Surrogate-model predictions

{"formula": "NbGe2(0001) deposited on Li(111)", "xc": "ML-estimated r²SCAN+rVV10", "work of separation [J/m²]": 1.99}